ML-r²SCAN gives triclinic Ta3Ag4Te3Pd2S7 (P1, #1) a predicted bandgap energy of 0.0 eV. ML-r2SCAN+rVV10 gives NaLi2Tl3Sb12O36 (P4/mmm) a predicted bandgap energy of 0.9 eV. ML-r²SCAN gives Y4AsS3 (Cmmm) a predicted bandgap energy of 0.0 eV. ML-r²SCAN predicts that hexagonal InTa7O19 (P-6c2, #188) has a predicted bandgap energy of 2.9 eV. ML-r²SCAN predicts that LiNi2As (Fm-3m) has a predicted bandgap energy of 0.0 eV. ML-LDA gives monoclinic Nb10C7 (C2/m, #12) a predicted bandgap energy of 0.0 eV. ML-r²SCAN predicts that Hf4Zn4Cu4AgAu3 (F-43m) has a predicted bandgap energy of 0.0 eV. ML-r²SCAN gives trigonal Ga3RhZn2 (P-3m1, #164) a predicted bandgap energy of 0.0 eV.